Approximate values from a learned model for real and hypothetical materials.

Formula & Symmetry & Case & Method & Result \\
\hline
V19Si5B16 & P-4m2 & (116) surface & ML-RPBE & ΔE_O (RPBE) -1.71 eV \\
Ir₂Au₃(011̄1) surface & P3̄m1 & - & ML-RPBE & ΔE_C (RPBE) 2.49 eV \\